# Predictions of a model fitted to DFT for known or invented materials (not calculations)

Calculations on Rb<sub>3</sub>Co<sub>2</sub>Br<sub>2</sub>Cl<sub>5</sub> (#139) with ML-r2SCAN+U+rVV10 yield a hole mass of 2.71 m_e.
Calculations on Ca<sub>2</sub>Y<sub>3</sub>SbS<sub>8</sub> (#82) with ML-r2SCAN+rVV10 yield a hole mass of 1.36 m_e.